At the ML-r2SCAN meta-GGA level, crystalline AuMo on amorphous Al2O3 with 4.5 O/nm² between them (remark: a learned potential made the glass) shows a work of separation W_sep without relaxation of 1.94 J m⁻². At the ML-r2SCAN with HSE06 band edges level, Y-site Zr (Zr_Y) in YB3O6 [Ibam] (remark: further charges may be stable) shows a (0/+) defect level above the top of the valence band of 4.44 eV. At the ML-HSE06 hybrid DFT level, ScHf4NbO12 [P21212] shows a predicted bandgap energy of 4.88 eV. According to ML-r2SCAN+rVV10, CsTe4 [P21/c] has an incompressibility of 15.6 GPa. According to ML-HSE06 hybrid DFT, KGaCl4 [Pnma] has an ε_inf of 2.49. At the ML-r2SCAN+U, with HSE06's ε∞ level, CaNdNiTaO6 [Pc] shows an εs of 19.7. At the ML-r2SCAN meta-GGA level, amorphous La52Si48 oxide (remark: a learned potential made the glass) shows a static relative permittivity of 14.6. At the ML-r2SCAN+rVV10 with HSE06 band edges level, In(101) on LaOBr(001) shows an electron Schottky barrier of 1.23 eV. According to ML-r2SCAN+D3, amorphous As27Sb23S50 (remark: a learned potential made the glass) has an energy of formation per atom of -0.10 eV atom⁻¹. At the ML-r2SCAN meta-GGA level, Ca6In8Al [R-3] shows a Drude plasma energy ħΩ_p of 3.30 eV. According to ML-r2SCAN+U, Ag3NiNbO5 [P2/c] has an average electron effective mass of 0.75 m₀. At the ML-r2SCAN+rVV10 level, SrAgScS3 [P21/m] shows a modulus of elasticity in shear of 29.3 GPa.